Values estimated by a neural network for possibly hypothetical materials

Crystal; Symmetry; Case; Theory; Ionization potential [eV]
trigonal ordered Na0.5Li0.5NbO2 (01-12); P-3m1, #164; -; ML-r2SCAN; 2.68
triclinic CaFeSe(VSe4); P-1, #2; (110) facet; ML-r2SCAN+U; 5.67
Ti3SiO6; C2; (001) surface; ML-r2SCAN+U; 4.54
monoclinic Eu2Ge3O9 (100); C2/c, #15; -; ML-r2SCAN; 6.63